* MnTiTe4(101) slab (P2/m): ML-r²SCAN+rVV10 vacuum work function 5.14 eV
* La4Rh3 on GaN(000-1): ML-r²SCAN with HSE06 band edges (remark: this method failed a lab check) n-SBH 1.15 eV
* Mg3Ni(0001) slab (P-3m1): ML-r2SCAN vacuum work function 3.45 eV
* Zn3NdGaO6 (R3m): ML-HSE06 formation enthalpy -2.06 eV/atom
* a-W0.63N0.21H0.16 (mass density 2.165 g cm⁻³): ML-r²SCAN+rVV10 (remark: a learned potential made the glass) Young's modulus of elasticity 235 GPa
* Sn (101)/single-layer Sb2Te3: ML-r²SCAN+rVV10 with HSE06 band edges (remark: this method failed a lab check) n-SBH -0.15 eV
* Tc3Cu(100) slab (C2/m): ML-r2SCAN specific surface energy 2.55 J/m²
* Fm-3m Cu(111) on Fm-3m CaO(100): ML-r²SCAN+rVV10 with HSE06 band edges (remark: this method failed a lab check) n-SBH 2.62 eV
* Sr3Nb6Ge4O26 (P-62m), Sn_Ge: ML-r²SCAN with HSE06 band edges (remark: further charges may be stable) (0/+) thermodynamic transition level above the valence band edge 1.09 eV
* Cu2TiO5 (Imma): ML-r2SCAN effective mass of electrons 1.86 m_0
* SrYLaTe4(111) slab (P2/m), from the bulk band edges: ML-HSE06 IP 5.17 eV
* amorphous Hf47La44Al9 oxide: ML-r²SCAN with HSE06's shift (remark: a learned potential made the glass; this method failed a lab check) predicted Tauc gap energy E_T 5.47 eV
* CsKHfO3 (Cmcm): ML-r2SCAN effective mass of electrons 0.48 m_0
* Ni9GeAs2 (P4/mmm): ML-r2SCAN modulus of elasticity in shear 78 GPa
* KSrMn4Cu2As5 (I4mm): ML-r2SCAN incompressibility 43.1 GPa
* ZrFe5Ge (P4/nmm): ML-r2SCAN formation enthalpy -0.10 eV/atom
* cobalt containing dissolved hydrogen at 900 kelvin: ML-r2SCAN free energy of grain boundary segregation -0.20 eV
* Cs2Na2HfO4 (Ibam): ML-r²SCAN+rVV10 effective mass of electrons 0.45 m_0
* K2TiMoO6 (C2): ML-r2SCAN predicted band gap 2.98 eV
* ZnSe2O5 (Pbcn): ML-r2SCAN high-frequency relative permittivity 3.91
* Au (100)/single-layer GeS: ML-r²SCAN+rVV10 with HSE06 band edges (remark: this method failed a lab check) n-SBH 1.09 eV
* BaBC5 (Amm2), (131) surface: ML-BEEF-vdW, on RPBE's structures BEEF-vdW hydrogen adsorption energy E_ads -0.49 eV
* Ni(111) on Ti-ended Ti5Si3(10−11) (Mn5Si3 structure): ML-r²SCAN+rVV10 (remark: this method failed a lab check) separation work 4.28 J/m²
* NaAgGa2O4 (P-3m1), temperature: 300: ML-r2SCAN isotopically pure average lattice thermal conductivity at 300 K (r2SCAN, BTE) 15.0 W/mK